Rough figures, taken from calculations and perturbed at random

Y at a site normally held by Zr next to the F_i defect in monoclinic ZrO2 was studied in approximate HSE06 (remark: Y_Zr–F_i can rearrange into a lower defect; F_i can rearrange into a lower defect), where its binding energy evaluated at the conduction band's bottom equals 0.15 eV.
One As atom in place of a host Si atom next to interstitial C in diamond cubic Si was studied in approximate HSE06 (remark: at or just beyond a band edge in HSE06), where its +2/+1 thermodynamic level below the CBM equals 0.68 eV.
Within approximate HSE06, Ni in interstitial configuration in the 0 charge state in wurtzite GaN is found to have a migration barrier (within the (0 0 1) plane) of 0.82 eV.
Within approximate HSE06, the nearest-neighbour pair of Cl occupying one C site and Be at a site normally held by Si in 4H-SiC [P63mc] is found to have a transition level below conduction band (+1/0) of 0.32 eV.
A copper atom at an interstitial site beside strontium replacing a hafnium atom in monoclinic HfO2 was studied in approximate HSE06 (remark: the host may rearrange around Sr_Hf–Cu_i(-3)), where its transition level above valence band (-1/-3) equals 4.26 eV.
Within approximate HSE06, B on Al's site next to C on N's site in wurtzite AlN (remark: B_Al–C_N(+3) has rearranged away from the named sites) is found to have a binding energy (positive if they attract) (B_Al(+1) + C_N(+1) + h⁺ → B_Al–C_N(+3)) of 2.28 eV.
Within approximate HSE06, fluorine in place of one oxygen atom next to a vacancy on the oxygen site in alpha-Al2O3 [R-3c] is found to have a +3/+2 thermodynamic level (from VBM) of 2.9 eV.